Estimates, from a fitted model

# ML-estimated volume per atom [Å³/atom]; ML-estimated linear thermal expansion coefficient [10⁻⁶/K]; ML-estimated Debye temperature [K]; ML-estimated Hill shear modulus [GPa]; ML-estimated T_m [K]
KHgAsS₄ = 26.3 24.1 170 9.9 770
Rb₆Ho₂₁Se₃₄Cl = 29.1 13.8 200 22.4 1800
Er₂Ge₂Te₂O₁₃ = 12.07 6.1 480 74 1700
SiAg3F7 = 13.27 20.1 210 12.1 760
YMg₅Pt = 21.8 17.6 300 29.1 1200
EuIn₄Sc = 25.4 18.1 210 28.6 1200
KGaSnSe₄ = 30.4 19.4 170 10.2 960
SrMgGeSe₄ = 27.0 13.9 230 19.1 1200
B₁₂PO₂₄F₄ = 11.98 19.5 450 21.4 690
Cs₂PPt₃S₆ (Fmmm, #69) = 26.2 23.8 140 9.2 1000
InCu₃NiS₄ = 17.86 11.2 270 27.3 1100
CaGe₄N₇Y = 12.73 5.5 540 81 1900
TbTlNi = 20.4 14.9 210 33.6 1400
Sr₄HfN₄ = 19.50 11.9 310 34.8 1700
Ca₃BiC = 25.3 14.0 290 36.8 1700
K₂Mn₃Al₂CO₁₁ = 12.93 11.9 420 34.3 1400